| Compound | Symmetry | System | Theory | Remark | Result |
|---|---|---|---|---|---|
| Mg$_{5}$B$_{4}$ | Pnnm | - | ML-r²SCAN | - | predicted band gap 0.00 eV |
| Bi$_{2}$Te$_{2}$S | P1 | - | ML-r2SCANh | - | static relative permittivity 61.7 |
| KNbO$_{3}$ (010) [Amm2]/Ba$_{3}$V$_{2}$O$_{8}$ (01-12) [R-3m] heterojunction | - | - | ML-r2SCAN+rVV10 with HSE06 band edges | - | valence band discontinuity ΔE$_{v}$ (positive if higher in KNbO$_{3}$) -0.04 eV |
| ScVTe2 | P-3m1 | (20-21) surface | ML-r2SCAN+rVV10 | - | WF 4.01 eV |
| BaRhPdZrPb | P1 | (1-10) facet | ML-r²SCAN | - | WF 3.08 eV |
| K$_{4}$Pa$_{3}$UO$_{12}$ | Im-3m | K and O on each other's sites, charge: 0 | ML-r²SCAN | - | formation energy of a close antisite pair 5.95 eV |
| BL GeAs$_{2}$S$_{4}$ | - | - | ML-r2SCAN+rVV10 | this method failed a lab check | work of separation 0.302 J m-2 |
| Sr (111) on GaN (10−10) | - | - | ML-r2SCAN+rVV10 | this method failed a lab check | work of separation 1.75 J m-2 |